Properties predicted by machine learning for materials that may not exist.

compound & method & remark & barrier height Φ$_{Bn}$ [eV] \\
\hline
sodium bromide (100) [Fm-3m] with a LiGa(111) [Fd-3m] overlayer, lattice match 2 & ML-r2SCAN+rVV10 with HSE06 band edges & this method failed a lab check & 1.23 \\
Ca$_{4}$Sb$_{2}$O(001) [I4/mmm] with a zirconium carbide (100) [Fm-3m] overlayer & ML-r2SCAN+rVV10 with HSE06 band edges & this method failed a lab check & 1.08 \\
Cmc21 WP2(111) on Fm-3m KBr(100), fit 2 & ML-r2SCAN+rVV10 with HSE06 band edges & this method failed a lab check & 2.88 \\
xenon(111) [Fm-3m] with a hafnium(10-11) [P6$_{3}$/mmc] overlayer & ML-r2SCAN+rVV10 with HSE06 band edges & this method failed a lab check & 2.47 \\
beryllium silicon nitride (100) [Pna2$_{1}$] with a ruthenium(10-11) [P6$_{3}$/mmc] overlayer & ML-r2SCAN+rVV10 with HSE06 band edges & this method failed a lab check & 3.75 \\
Cmcm NbB(010) on Immm RbO(011) & ML-r2SCAN+rVV10 with HSE06 band edges & this method failed a lab check & 2.48 \\
rubidium telluride (111) [Fm-3m] with a thorium monotelluride (100) [Pm-3m] overlayer, lattice match 2 & ML-r2SCAN+rVV10 with HSE06 band edges & this method failed a lab check & 0.10 \\
boron subarsenide (01-12) [R-3m] with a dimolybdenum nitride (101) [I4$_{1}$/amd] overlayer & ML-r2SCAN+rVV10 with HSE06 band edges & this method failed a lab check & 1.38 \\
molybdenum diselenide (0001) [P6$_{3}$/mmc] with an iron(100) [Im-3m] overlayer & ML-r2SCAN+rVV10 with HSE06 band edges & this method failed a lab check & 0.53 \\
Ba$_{3}$In$_{2}$O$_{6}$(001) [I4/mmm] with an indium(110) [I4/mmm] overlayer & ML-r2SCAN+rVV10 with HSE06 band edges & this method failed a lab check & -0.32 \\
Ag$_{2}$BaSnS$_{4}$(010) [I222] with a silver(111) [Fm-3m] overlayer, lattice match 2 & ML-r2SCAN+rVV10 with HSE06 band edges & this method failed a lab check & 0.79 \\
Pm-3m YMg(110) on R-3m RbSmSe2(10-14), fit 2 & ML-r2SCAN+rVV10 with HSE06 band edges & this method failed a lab check; 4f levels left out & 0.24 \\
P42/nmc Nb4O5(101) on Cmc21 SrBi2Ta2O9(110) & ML-r2SCAN+rVV10 with HSE06 band edges & this method failed a lab check & 0.24 \\
6H silicon carbide (10-10) with a magnesium(0001) [P6$_{3}$/mmc] overlayer & ML-r2SCAN+rVV10 with HSE06 band edges & this method failed a lab check & 1.55 \\
R-3m Y2C(10-14) on Pnma CaSnO3(010) & ML-r2SCAN+rVV10 with HSE06 band edges & this method failed a lab check & 0.04 \\
strontium metaantimonate (10-11) [P-31m] with a titanium ditelluride (0001) [P-3m1] overlayer & ML-r2SCAN+rVV10 with HSE06 band edges & this method failed a lab check & 1.47 \\
silver hexafluoroantimonate (100) [Ia-3] with a discandium carbide (01-11) [P-3m1] overlayer & ML-r2SCAN+rVV10 with HSE06 band edges & this method failed a lab check & -0.04 \\
Pm-3m PrMg(111) on Cmcm Ta3N5(001) & ML-r2SCAN+rVV10 with HSE06 band edges & this method failed a lab check; 4f levels left out & 0.02 \\
strontium titanate (110) [Pm-3m] with a dicobalt silicide (100) [Pnma] overlayer & ML-r2SCAN+rVV10 with HSE06 band edges & this method failed a lab check & 0.25 \\
lutetium oxide (100) [Ia-3] with a tantalum(110) [Im-3m] overlayer & ML-r2SCAN+rVV10 with HSE06 band edges & this method failed a lab check & 1.50 \\
calcium telluride (100) [Fm-3m] with a SrHg(110) [Pm-3m] overlayer & ML-r2SCAN+rVV10 with HSE06 band edges & this method failed a lab check & 0.37 \\
titanium nickel tin (110) [F-43m] with a ZrNi$_{3}$(10-10) [P6$_{3}$/mmc] overlayer & ML-r2SCAN+rVV10 with HSE06 band edges & this method failed a lab check & 0.13 \\
indium monoselenide (0001) [P6$_{3}$/mmc] with a platinum(110) [Fm-3m] overlayer & ML-r2SCAN+rVV10 with HSE06 band edges & this method failed a lab check & 0.16 \\
aluminum phosphide (110) [F-43m] with a cobalt aluminide (110) [Pm-3m] overlayer & ML-r2SCAN+rVV10 with HSE06 band edges & this method failed a lab check & 0.42 \\
lithium fluoride (100) [Fm-3m] with a tantalum hemicarbide (0001) [P-3m1] overlayer & ML-r2SCAN+rVV10 with HSE06 band edges & this method failed a lab check & 5.09 \\
beryllium carbide (111) [Fm-3m] with a vanadium(110) [Im-3m] overlayer & ML-r2SCAN+rVV10 with HSE06 band edges & this method failed a lab check & 0.95 \\
cadmium tin phosphide (110) [I-42d] with a dicobalt boride (101) [I4/mcm] overlayer & ML-r2SCAN+rVV10 with HSE06 band edges & this method failed a lab check & 0.32 \\
gallium oxide (100) [C2/m] with a NdZn(111) [Pm-3m] overlayer & ML-r2SCAN+rVV10 with HSE06 band edges & this method failed a lab check; 4f levels left out & -0.05 \\
barium calcium tungstate (001) [I4/m] with a HoRh(110) [Pm-3m] overlayer & ML-r2SCAN+rVV10 with HSE06 band edges & this method failed a lab check; 4f levels left out & 0.41 \\
iridium triantimonide (110) [Im-3] with a NbPd$_{3}$(001) [I4/mmm] overlayer & ML-r2SCAN+rVV10 with HSE06 band edges & this method failed a lab check & 0.76 \\
InGaSb$_{2}$(112) [P-4m2] [zincblende (110)] with a diplatinum silicide (100) [I4/mmm] overlayer & ML-r2SCAN+rVV10 with HSE06 band edges & this method failed a lab check & -0.09 \\
Ba$_{2}$BiSbO$_{6}$(10-14) [R-3] with an yttrium monosilicide (001) [Cmcm] overlayer & ML-r2SCAN+rVV10 with HSE06 band edges & this method failed a lab check & 0.54 \\